HfSc3Al3Pt15 (space group Pm-3m) / ML-DFT (r2SCAN) / enthalpy of formation: -1.14 eV atom⁻¹
Sc8GeCS4N2 (space group P4mm) / ML-DFT (r2SCAN) / enthalpy of formation: -1.80 eV atom⁻¹
Zr20Sc2Al9C28 (space group P-3m1) / ML-DFT (r2SCAN) / enthalpy of formation: -0.77 eV atom⁻¹
In3ZrSe6 (space group P21/m) / ML-r2SCAN+rVV10 / enthalpy of formation: -0.87 eV atom⁻¹
CoNb3(PO4)6 (space group P2/c) / ML-r2SCAN+U / enthalpy of formation: -2.53 eV atom⁻¹
Zn4TeS3 (space group I-42m) / ML-hybrid DFT (HSE06) / enthalpy of formation: -0.84 eV atom⁻¹
SnNiV2 (space group P4/mmm) / ML-DFT (r2SCAN) / enthalpy of formation: -0.10 eV atom⁻¹
NdB2 (space group P6/mmm) / ML-DFT (r2SCAN) / enthalpy of formation: -0.40 eV atom⁻¹